Surrogate-model predictions

With ML-predicted r2SCAN+rVV10, we obtain for Ca(111) [Fm-3m] on CoSn(10-10) [P6/mmm] an interface separation energy of 2.2 J/m^2. With ML-predicted r2SCAN+rVV10, we obtain for the Cu(001)/Sr-terminated SrSnO3(010) interface (remark: this method failed a lab check: a work of adhesion's change between two substrates) a work of interfacial separation per unit area of 1.1 J/m^2. Calculations on ThNi2(0001) [P6/mmm] on InP(111)A [F-43m] with ML-predicted r2SCAN+rVV10 (remark: this method failed a lab check: work of separation) yield an interface separation energy of 3.4 J/m^2. Calculations on AlN(11-20) [P6_3mc] on GdTaO4(001) [P2/c] with ML-predicted r2SCAN+rVV10 yield an interface separation energy of 3 J/m^2. Calculations on I41/amd YSi2(001) on Fm-3m ScSb(100) with ML-predicted r2SCAN+rVV10 yield an interface separation energy of 1 J/m^2. With ML-predicted r2SCAN+rVV10, we obtain for Ir(111) [Fm-3m] on AgInSe2(101) [I-42d] (remark: this method failed a lab check: work of separation) an interface separation energy of 2.2 J/m^2. With ML-predicted r2SCAN+rVV10, we obtain for FePt(001) [P4/mmm] on Ir(100) [Fm-3m] an interface separation energy of 7.4 J/m^2. Calculations on Nd2O2Se(0001) [P-3m1] on KLaTe2(0001) [R-3m] with ML-predicted r2SCAN+rVV10 yield an interface separation energy of 0.2 J/m^2. Calculations on the Pb(111)/Sn-terminated Ti2SnC(0001) interface with ML-predicted r2SCAN+rVV10 (remark: this method has passed no lab check, and failed one on pairs that react) yield a work of interfacial separation per unit area of 1.1 J/m^2. With ML-predicted r2SCAN+rVV10, we obtain for Pm-3n Nb3Au(100) on Fd-3m LiZn(110) an interface separation energy of 2.9 J/m^2. Calculations on Fe(110) [Im-3m] on BaSnF6(10-10) [R-3] with ML-predicted r2SCAN+rVV10 (remark: this method failed a lab check: work of separation) yield an interface separation energy of 0.5 J/m^2. With ML-predicted r2SCAN+rVV10, we obtain for the Ba(110)/Ni2B(112) interface (remark: this method has passed no lab check, and failed one on pairs that react) a work of interfacial separation per unit area of 2.5 J/m^2. With ML-predicted r2SCAN+rVV10, we obtain for HfB12(110) [Fm-3m] on CaTiO3(001) [Pnma] (remark: this method failed a lab check: work of separation) an interface separation energy of 2.5 J/m^2. With ML-predicted r2SCAN+rVV10, we obtain for Cu(100) [Fm-3m] on CaSnF6(11-20) [R-3] (remark: this method failed a lab check: work of separation) an interface separation energy of 0.6 J/m^2. With ML-predicted r2SCAN+rVV10, we obtain for ZrIr3(111) [Pm-3m] on Cu3Sn(100) [Pmmn] an interface separation energy of 3.9 J/m^2. With ML-predicted r2SCAN+rVV10, we obtain for Pm-3m TmAu(100) on Pbcn W2C(101) an interface separation energy of 3.8 J/m^2. With ML-predicted r2SCAN+rVV10, we obtain for PrCd(110) [Pm-3m] on InGaP2(100) [P-4m2] [zincblende (110)] (remark: this method failed a lab check: work of separation) an interface separation energy of 2.2 J/m^2. With ML-predicted r2SCAN+rVV10, we obtain for CuAu3(110) [Pm-3m] on CuGaSe2(103) [I-42d] (remark: this method failed a lab check: work of separation) an interface separation energy of 1.3 J/m^2. With ML-predicted r2SCAN+rVV10, we obtain for P41212 TeO2(110) on P63mc ZnS(0001)A [4H polytype] an interface separation energy of 1 J/m^2. With ML-predicted r2SCAN+rVV10, we obtain for RuAl(100) [Pm-3m] on TaIr3(100) [Pm-3m] an interface separation energy of 6.3 J/m^2. Calculations on NbIr(100) [P4/mmm] on KTaO3(110) [Pm-3m] with ML-predicted r2SCAN+rVV10 (remark: this method failed a lab check: work of separation) yield an interface separation energy of 2.5 J/m^2. Calculations on Bi2O2Se(103) [I4/mmm] on Ag2BaS2(0001) [P-3m1] with ML-predicted r2SCAN+rVV10 yield an interface separation energy of 0.8 J/m^2. Calculations on Nb3Ge(111) [Pm-3n] on Si3N4(0001) [P6_3/m] with ML-predicted r2SCAN+rVV10 (remark: this method failed a lab check: work of separation) yield an interface separation energy of 3.5 J/m^2. With ML-predicted r2SCAN+rVV10, we obtain for Au(110) [Fm-3m] on CaIn2P2(0001) [P6_3/mmc] (remark: this method failed a lab check: work of separation) an interface separation energy of 2.3 J/m^2.